# Neural-network predictions for real and hypothetical materials (not simulated directly)

[ML-r2SCAN+rVV10 shifted to the HSE06 gap] PbGe2Cl6 in P2, #3: double refraction for 589 nm light = 0.081
[ML-r2SCAN+rVV10 shifted to the HSE06 gap] Rb2Ag2ZrSe2S2 in C2: double refraction for 589 nm light = 0.082
[ML-r2SCAN+U+rVV10 shifted to the HSE06 gap] RbTi2Ag2Br9 in P21/c: double refraction for 589 nm light = 0.098
[ML-r2SCAN+rVV10 shifted to the HSE06 gap] SrNa2Po2 in Ibam, #72: double refraction for 589 nm light = 0.056
[ML-r2SCAN shifted to the HSE06 gap+SOC] Ac4Na3KSb4H4 in P4/nmm, #129: double refraction for 589 nm light = 0.27
[ML-r2SCAN+U shifted to the HSE06 gap] ScMoF6 in R-3: double refraction for 589 nm light = 0.0066
[ML-r2SCAN shifted to the HSE06 gap] FrK(NO3)2 in C2/c: double refraction for 589 nm light = 0.200
[ML-r2SCAN shifted to the HSE06 gap] KSr5In5As2S9 in R-3m: double refraction for 589 nm light = 0.119